Rough figures, taken from calculations and perturbed at random

compound  system  functional  remark  binding energy for La_Zr(+1) + Mg_Hf(+1) → La_Zr–Mg_Hf(+2) [eV]
Hf0.5Zr0.5O2 in hafnia's polar orthorhombic form, with Hf and Zr in alternate (001) planes  one La atom in place of a host Zr atom in the first coordination shell of the Mg_Hf substitutional defect  approximate HSE06  the host may rearrange around La_Zr–Mg_Hf(+2); the host may rearrange around La_Zr(+1); the host may rearrange around Mg_Hf(+1); a lower state of Mg_Hf(+1) may be missing  0.88